# Output of a DFT surrogate (not first-principles results)

When AlRb₅O₄ [P2₁/c] is calculated with ML-r2SCAN, the volume is 22 Å³/atom.

When F on Se's site in In3AlSe4 [P-1] is calculated with ML-DD-RSH-CAM (remark: further charges may be stable), the transition level below conduction band (+1/0) is 0.2 eV.

When Nb₅Rh₂La₅ [C2/m] is calculated with ML-r2SCAN, the states at the Fermi level is 1.0 per eV per atom.

When BiRuLa₂Ba₄O₁₂ [P3̄m1] is calculated with ML-r2SCAN, the vibrational free energy (600 K) is -114 meV/atom.

When Ni₂MnK₃H₂Cl₁₃ [C2] is calculated with ML-r2SCAN+U+rVV10 shifted to the HSE06 gap, the birefringence at 589 nm is 0.4.

When Mn₂Ba₄As₂Te₃ [I4/mmm] is calculated with ML-HSE06, the predicted least direct gap is 1.5 eV.

We ran ML-r2SCAN on AlPt₄MgHf₂ [P4/mmm] and found that its resistivity times mean free path along worst axis is 15 ×10⁻¹⁶ Ω m².

When Ga₂Ca₂GeO₇ [P2₁] is calculated with ML-r2SCAN, the largest shear thickness coupling k2 is 2 %.